Estimates, from a fitted model

Columns: ML-estimated Poisson's ratio σ; ML-estimated melting point T_m [K]; ML-estimated elastic modulus E [GPa]; ML-estimated bulk modulus [GPa]
Sn0.05H1.95 = 0.26, 50, 4.3, 1.69
ZnTiNb = 0.31, 1600, 160, 131
GdHoGeO5 = 0.30, 2100, 140, 118
Ti2Na2O5 = 0.28, 1400, 120, 85
Sr8In4Cu3C0.5N4.5 = 0.25, 1200, 80, 54
Ag2Mg = 0.36, 1100, 64, 78